Machine-learning estimates, not calculations

When R-3m HgIn(10-14) on Fm-3m ThGe(100) is calculated with estimated r2SCAN+rVV10, the work per unit area to separate the interface into two free surfaces is 1.4 J m⁻².
When the Ti(0001)/TaN-ended ε-Fe2N-structured Ta₂N(10−11) interface is calculated with estimated r2SCAN+rVV10 (remark: this method has passed no lab check, and failed one on pairs that react), the reversible work per unit area to separate the interface into two free surfaces is 4.6 J m⁻².
We ran estimated r2SCAN+rVV10 on P63/mmc Cr2AlC(0001) on Fm-3m Al(100) and found that its work per unit area to separate the interface into two free surfaces is 4.5 J m⁻².
We ran estimated r2SCAN+rVV10 on Mo₃Te₄(10-11) (R-3)/Lu₂Ti₂O₇(100) (Fd-3m) (remark: this method failed a lab check: work of separation) and found that its work per unit area to separate the interface into two free surfaces is 0.9 J m⁻².
We ran estimated r2SCAN+rVV10 on Cd(0001) (P6₃/mmc)/GdNbO₄(110) (C2/c) (remark: this method failed a lab check: work of separation) and found that its work per unit area to separate the interface into two free surfaces is 0.4 J m⁻².
When Pd₁₃Te₃(100) (Fd-3m)/NbP(001) (I4₁md) is calculated with estimated r2SCAN+rVV10, the work per unit area to separate the interface into two free surfaces is 4.5 J m⁻².
When the CuPd(110)/Ca-ended orthorhombic perovskite-structured CaZrO₃(010) interface is calculated with estimated r2SCAN+rVV10 (remark: this method failed a lab check: a work of adhesion's change between two substrates), the reversible work per unit area to separate the interface into two free surfaces is 1.2 J m⁻².
We ran estimated r2SCAN+rVV10 on Pm-3m YAg(111) on Pa-3 PdAs2(111) and found that its work per unit area to separate the interface into two free surfaces is 3.7 J m⁻².